a-Te-Sb-As (8 at.% Sb and 5 at.% As, balance Te) by ML-r2SCAN+D3 (remark: a learned potential made the glass) => predicted band gap E_g excluding band-tail states 0.9 eV
Y2CoCuGe4 (yttrium cobalt copper germanide) in Amm2, no. 38, (102) surface plane by ML-DFT (r2SCAN) => surface formation energy 1.1 J m⁻²